compound; space group; theory; elastic constant C13 [GPa]
Ca2MgAsP; Cmc21, No. 36; ML-r2SCAN+rVV10 and r2SCAN; 32